Machine-learning estimates, not calculations

Compound	Space group	Case	Theory	Result
wurtzite ZnO	P63mc	Cd on Zn's site next to Cl on O's site	estimated HSE06 hybrid DFT	binding energy (positive if they attract) (between neutral defects) 0.01 eV
antiferrodistortive O₃SrTi	-	Ti-Cd pair (Tiᵢ–Cd_Sr)	ML-estimated HSE06 hybrid DFT	binding energy (positive if they attract) (Cd_Sr(0) + Ti_i(+2) → Cd_Sr–Ti_i(+2)) 0.65 eV
Si	-	Pd-As pair (Pd_Si–As_Si)	ML-estimated HSE06 hybrid DFT	binding energy (positive if they attract) (As_Si(+1) + Pd_Si(-1) → As_Si–Pd_Si(0)) 0.77 eV
bixbyite In₂O₃	-	C-As pair (Cᵢ–As_In)	surrogate HSE06 hybrid DFT	binding energy (positive if they attract) (As_In(+2) + C_i(+4) → As_In–C_i(+6)) -1.92 eV
GaN	-	Cl-Be pair (Cl_N–Be_Ga)	ML-predicted HSE06 hybrid DFT	binding energy (positive if they attract) (Be_Ga(-1) + Cl_N(+2) → Be_Ga–Cl_N(+1)) 1.99 eV
cubic AsB	-	Ti-Fe pair (Ti_B–Fe_B)	ML-estimated HSE06 hybrid DFT	binding energy (positive if they attract) (Fermi level at the conduction band's bottom) 0.23 eV
monoclinic HfO2	P21/c	Be on Hf's site next to Sc on Hf's site	ML-predicted HSE06 hybrid DFT	binding energy (positive if they attract) (Be_Hf(-2) + Sc_Hf(-1) → Be_Hf–Sc_Hf(-3)) -0.24 eV
zinc-blende InP	F-43m	Ba on In's site next to Hf on In's site	ML-HSE06 hybrid DFT	binding energy (positive if they attract) (Fermi level at the valence band's top) 0 eV